Estimates from a network trained on simulations for possibly hypothetical materials

ML-r2SCAN with HSE06 band edges run on Cu2CdGeS4 in Pmn21, In on Cd's site, in the growth that favours it most (remark: further charges may be stable) finished: E_form (EF at midgap) = 0.44 eV